All values below are estimates from a machine-learned model of what the named method would give, not calculations or measurements. Some random noise has been added.

Within ML-estimated HSE06, the E$_{bind}$ (neutral pair from neutral constituents, positive means attraction) for a pair made of interstitial vanadium and boron incorporated on the zirconium sublattice in baddeleyite (zirconium dioxide) comes to 5.6 eV.
Next is the Cd_Si-F_i associate in sinoite (disilicon dinitride oxide), where ML-estimated HSE06 puts the E_b (neutral defects, > 0 is attractive) at about 1.11 eV.
The value we adopt for the ML-estimated HSE06 binding energy (positive if they attract) (between neutral defects) of Sc on Si's site next to Zn on Si's site in ZrSiO4 (I41/amd) is -0.2 eV.
Result for a pair made of bromine substituting for oxygen and a scandium interstitial defect in quartz (silica) (No. 154), ML-estimated HSE06 level, E_bind (> 0 is attractive) for neutral pair from neutral constituents: about -1.5 eV.
This section concerns the Zn–Hf complex (Zn$_{i}$–Hf$_{i}$) in zinc-blende SiC, whose association energy (> 0 is attractive) for neutral pair from neutral constituents in ML-estimated HSE06 is 1.50 eV.
The ML-estimated HSE06 prediction for the binding energy for neutral pair from neutral constituents (isolated defects minus complex) of a pair made of substitutional bismuth on the strontium site and substitutional iron on the strontium site in tetragonal SrTiO3 (I4/mcm, no. 140) is 0.4 eV.
ML-estimated HSE06 predicts the association energy (neutral pair from neutral constituents, positive means attraction) for the complex formed by carbon substituting for antimony and cadmium substituting for gallium (CSb–CdGa) in gallium antimonide-I to be 0.86 eV.
ML-estimated HSE06 | the complex formed by a lanthanum vacancy and interstitial lithium in rhombohedral AlLaO3 (R-3c, no. 167) | binding energy (positive if they attract) (between neutral defects) | 5.93 eV
Density functional theory with ML-estimated HSE06 puts the binding energy E$_b$ for neutral pair from neutral constituents (> 0 is attractive) for a nearest-neighbor $\mathrm{Cu_{Sn}}$–$\mathrm{Si_{Sn}}$ pair in tetragonal SnO at 1.1 eV.
Our ML-estimated HSE06 estimate of the binding energy of the complex for neutral defects (> 0 is attractive) for the fluorine–selenium complex (F_P–Se_P) in indium monophosphide is about 1.1 eV.
The E_bind (neutral defects, energy cost of separating the pair) that ML-estimated HSE06 assigns to the La_{Ti}–Ti_{i} pair in rutile TiO2 (P42/mnm) is 3.58 eV.
In this work, the pair binding energy (positive = bound) for neutral pair from neutral constituents for the Ru_i-V_Cd complex in zinc-blende cadmium telluride (F-43m, #216) at the ML-estimated HSE06 level is about 3.2 eV.
According to ML-estimated HSE06, the binding energy of the complex (energy cost of separating the pair) for neutral defects for a Mn_Ge-Bi_O pair in tetragonal germanium oxide equals 2.0 eV.
For the binding energy (positive if they attract) (between neutral defects) for a pair made of cadmium on the tungsten site and a ruthenium interstitial in 2H-tungsten diselenide (P6₃/mmc, no. 194), the ML-estimated HSE06 value is 1.8 eV.
Within ML-estimated HSE06, the binding energy (positive if they attract) (between neutral defects) for O-site Br adjacent to Al-site B (BrO–BAl) in alpha-Al2O3 comes to 2.00 eV.
In the case of N-site P adjacent to a missing N atom (PN–VN) in hexagonal BN, the binding energy Eb (neutral defects, energy cost of separating the pair) from ML-estimated HSE06 is about 1.69 eV.
